## cubic Nb3Al2C (110) deposited on B1 NaI (110)
ML-r2SCAN+rVV10 results
remark: this method failed a lab check
work of separation: 0.74 J/m²

## AgNi2AlO4 (P2_1/m)
ML-r2SCAN+U+rVV10 results
estimated band gap: 1.86 eV

## GeClRh (Ima2)
ML-r2SCAN+rVV10 results
hole mass: 0.67 m_e

## Re solute in Ni at 700 K
ML-r²SCAN results
free energy of segregation to grain boundaries: -0.16 eV